* Na9Nb3Sn4Te2Se18 in Fdd2, Nb on Se's site: ML-DFT-HSE06 (remark: further charges may be stable) transition level above valence band (0/-1) 1.5 eV
* Sr3SnSeS3 in R3m, N on S's site: ML-DFT-HSE06 (remark: further charges may be stable) transition level above valence band (0/-1) 0.1 eV
* orthorhombic Li$_5$NI$_2$ in Immm, missing nitrogen atom (v$_{\mathrm{N}}$): ML-DFT-HSE06 (remark: further charges may be stable) transition level above valence band (0/-1) 3.5 eV
* cubic aluminum arsenide (AlAs) in F$\bar{4}$3m, arsenic antisite on the aluminum site (As$_{\mathrm{Al}}$): ML-DD-RSH-CAM (remark: further charges may be stable) transition level above valence band (0/-1) 2.3 eV
* Cu2MgCSe3S in Cm, Li_Mg: ML-r2SCAN with HSE06 band edges (remark: further charges may be stable) transition level above valence band (0/-1) 0.1 eV
* monoclinic Ag$_2$Al$_2$SnS$_6$ in C2/m, tin antisite on the aluminum site (Sn$_{\mathrm{Al}}$): ML-DFT-HSE06 (remark: further charges may be stable) transition level above valence band (0/-1) 1.7 eV
* orthorhombic AsNF$_2$ in Cmc2$_1$, carbon-on-nitrogen substitution (C$_{\mathrm{N}}$): ML-DFT-HSE06 (remark: further charges may be stable) transition level above valence band (0/-1) 3.1 eV
* orthorhombic Fr$_2$LiAs in Cmcm, calcium-on-lithium substitution (Ca$_{\mathrm{Li}}$): ML-DD-RSH-CAM (remark: further charges may be stable) transition level above valence band (0/-1) 1.7 eV